Estimated by a model fitted to DFT

Q: What does estimated HSE06 give for the (Ge_B + V_N) complex in cubic BN (space group #216)?
A: The pairing energy for (Ge_B–V_N)• formed from Ge_B• + V_N× (energy released on pairing) is 3.34 eV.

Task: estimate the ML-estimated HSE06 result for the (Mo_Be + Cl_i) complex in wurtzite BeO.
Answer: pairing energy for (Mo_Be–Cl_i)••• formed from Mo_Be•• + Cl_i• (energy released on pairing) -1.49 eV

Q: What does surrogate HSE06 give for the (As_O + W_Zr) complex in monoclinic ordered Hf0.5Zr0.5O2 (space group #7) (an ordered alloy) (remark: shallow levels aren't counted)?
A: The (2-/-) charge transition level above the VBM is 4.89 eV.

Q: What does surrogate HSE06 give for the (Hf_Si + Y_Si) complex in quartz (SiO2) (space group #154) (remark: shallow levels aren't counted)?
A: The (0/+) charge transition level above the VBM is 1.18 eV.

Task: estimate the ML-HSE06 result for the (Sn_Ga + Na_i) complex in zinc blende GaAs.
Answer: pairing energy for (Sn_Ga–Na_i)•• formed from Sn_Ga• + Na_i• (energy released on pairing) -0.31 eV

Task: estimate the ML-HSE06 result for the (Se_O + Na_i) complex in monoclinic Ga2O3.
Answer: pairing energy for (Se_O–Na_i)••• formed from Se_O•• + Na_i• (energy released on pairing) -0.48 eV

Q: What does surrogate HSE06 give for interstitial F next to interstitial vanadium (V, which isn't a vacancy) in CuAu-I ordered InGaAs2 (space group P-4m2) (an ordered alloy)?
A: The pairing energy for (F_i–vanadium_i)• formed from F_i′ + vanadium_i•• (energy released on pairing) is 0.92 eV.

Task: estimate the surrogate HSE06 result for the (Ag_Ga + Si_Ga) complex in wurtzite GaN (space group #186).
Answer: pairing energy for (Ag_Ga–Si_Ga)′ formed from Ag_Ga′′ + Si_Ga• (energy released on pairing) 1.08 eV

Q: What does ML-HSE06 give for the (Be_C + Mo_Si) complex in 4H-SiC?
A: The pairing energy for Fermi level in the middle of the gap (energy released on pairing) is 2.53 eV.

Task: estimate the ML-estimated HSE06 result for K on Zn's site next to P on Zn's site in wurtzite ZnO (space group P63mc).
Answer: pairing energy for Fermi level at the valence band maximum (energy released on pairing) 1.32 eV

Task: estimate the surrogate HSE06 result for the (Au_Si + Zn_Si) complex in diamond cubic Si (space group #227) (remark: shallow levels aren't counted).
Answer: (0/+) charge transition level above the VBM 0.14 eV

Task: estimate the ML-predicted HSE06 result for Sc on La's site next to W on Al's site in rhombohedral LaAlO3 (space group R-3c).
Answer: pairing energy for (Sc_La–W_Al)′ formed from Sc_La× + W_Al′ (energy released on pairing) 0.26 eV

Q: What does surrogate HSE06 give for Co migration by the interstitial mechanism in InGaZnO4 (space group P2/m) (ordered crystalline, charge +1)?
A: The migration barrier is 0.42 eV.

Q: What does surrogate HSE06 give for Ge on Zr's site next to interstitial Cu in monoclinic ZrO2 (space group P21/c)?
A: The pairing energy for (Ge_Zr–Cu_i)′ formed from Ge_Zr′′ + Cu_i• (energy released on pairing) is 1.06 eV.

Q: What does ML-estimated HSE06 give for Re on Hf's site next to interstitial Li in monoclinic HfO2 (space group P21/c) (remark: shallow levels aren't counted)?
A: The (+/2+) charge transition level above the VBM is 3.46 eV.

Task: estimate the estimated HSE06 result for the (Be_Zn + V_Zn) complex in sphalerite ZnTe (remark: shallow levels aren't counted).
Answer: (2-/-) charge transition level above the VBM 0.56 eV